cubic Sc3Ni15Ge6Pt5 in F-43m, (100) surface
functional: an ML model of the study of adsorption in HSE06 (starting from r2SCAN's structures)
E_ads of OH (HSE06): -1.31 eV